Estimates for ideal, clean interfaces

FeGa3(101)/cubic CdSe(110) interface / surrogate r²SCAN+rVV10 / interface separation energy 1.46 J m-2
YMg(100)/Na(100) interface / surrogate r²SCAN+rVV10 / interface separation energy 0.85 J m-2
Ta2GaC(0001)/PdCoO2(01-12) interface / surrogate r²SCAN+rVV10 / interface separation energy 4.06 J m-2
Ta2Se3(10-1)/KCl(100) interface / surrogate r²SCAN+rVV10 (remark: this method failed a lab check: work of separation) / interface separation energy 0.28 J m-2
KDyS2(0001)/Ba2PCl(0001) interface / surrogate r²SCAN+rVV10 / interface separation energy 0.14 J m-2
VH2(111)/InTe(110) interface / surrogate r²SCAN+rVV10 / interface separation energy 0.86 J m-2
ZrW2(111)/SrSb2O6(11-20) interface / surrogate r²SCAN+rVV10 (remark: this method failed a lab check: work of separation) / interface separation energy 4.48 J m-2
Pm-3m VRh3(100) on Fd-3m LuRh2(100) / surrogate r²SCAN+rVV10 / interface separation energy 4.89 J m-2